ML-DFT-r2SCAN gives ErZn12/CdS(10-10) an energy per unit interface area of 0.17 J m⁻².
ML-DFT-r2SCAN predicts that Ni3B/GaN(10-10) has an energy per unit interface area of 1.91 J m⁻².
ML-DFT-r2SCAN predicts that Pt2Si/AlP(001) has an energy per unit interface area of 0.71 J m⁻².
ML-DFT-r2SCAN predicts that Ni2Ge on AlN(0001) has an energy per unit interface area of 2.17 J m⁻².
ML-DFT-r2SCAN gives YPt3/AlN(0001) an energy per unit interface area of 1.60 J m⁻².
ML-DFT-r2SCAN gives TiGe2/AlGaAs2(110) an energy per unit interface area of 1.02 J m⁻².
ML-DFT-r2SCAN predicts that V on O-terminated diamond(110) has an energy per unit interface area of -4.53 J m⁻².
ML-DFT-r2SCAN predicts that TaSi2/Ge(110) has an energy per unit interface area of 1.51 J m⁻².
ML-DFT-r2SCAN gives LaSn3/AlN(000-1) an energy per unit interface area of 1.37 J m⁻².
ML-DFT-r2SCAN predicts that YZn/AlAs(110) has an energy per unit interface area of -0.75 J m⁻².
ML-DFT-r2SCAN gives CoAs/Si(001), with segregated Ga an energy per unit interface area of 0.85 J m⁻².
ML-DFT-r2SCAN gives YNi/Si(110), with segregated Sr an energy per unit interface area of -0.74 J m⁻².